Properties predicted by machine learning for materials that may not exist (not calculations)

| Formula | Space group | System | Functional | Remark | Result |
|---|---|---|---|---|---|
| CuPd$_{5}$Fe$_{2}$ | I4/mmm, #139 | (112) face | ML-r2SCAN meta-GGA | - | specific surface energy 1.78 J m-2 |
| Zn$_{3}$AgCa$_{4}$ | R-3m, #166 | - | ML-r2SCAN meta-GGA | - | bulk modulus K 37.8 GPa |
| NiAl(110)/single-layer GaSe contact | - | - | ML-r2SCAN+rVV10 | - | unrelaxed work of separation W$_{sep}$ 0.32 J m-2 |
| bilayer Ni$_{3}$Se$_{4}$ | - | - | ML-r2SCAN+rVV10 | this method failed a lab check | W$_{sep}$ 0.503 J m-2 |
| Ge-Te-Se glass (34 at.% Te and 19 at.% Se, balance Ge) | - | - | ML-r2SCAN+rVV10 | a learned potential made the glass | energy of formation 0.00 eV/atom |
| film of orthorhombic BaPd(010) on 2H-AgAlO$_{2}$(10-10) | - | - | ML-r2SCAN+rVV10 | this method failed a lab check | ideal work of separation 1.08 J m-2 |
| Pd(100)/single-layer α-In$_{2}$Se$_{3}$ (octahedral In down) contact | - | - | ML-r2SCAN+rVV10 | - | unrelaxed work of separation W$_{sep}$ 2.12 J m-2 |
| CaPtNiO$_{6}$ | P4$_{2}$nm, #102 | - | ML-r2SCAN+U | - | bare plasma frequency ω$_{pl}$ 0.67 eV |
| Co(10-10)/single-layer ZrSe$_{2}$ contact | - | - | ML-r2SCAN+rVV10 with HSE06 band edges | this method failed a lab check | n-type barrier height 0.30 eV |
| Si$_{1-x}$Ge$_{x}$ (x = 0.65625)/Si$_{1-x}$Ge$_{x}$ (x = 0.0625), coherently strained to (001)-oriented Si | - | - | ML-HSE06 with spin–orbit coupling | this method failed a lab check | valence band offset E$_{v}$(Si$_{0.34375}$Ge$_{0.65625}$) − E$_{v}$(Si$_{0.9375}$Ge$_{0.0625}$) 0.63 eV |
| V2MnRu | Fm-3m | (311) surface | ML-BEEF-vdW, on RPBE's structures | - | E$_{ads}$ of CO (BEEF-vdW) -2.11 eV |
| Fe on 4H-SiC(0001) | - | - | ML-r2SCAN with HSE06 band edges | this method failed a lab check | n-type barrier height 1.37 eV |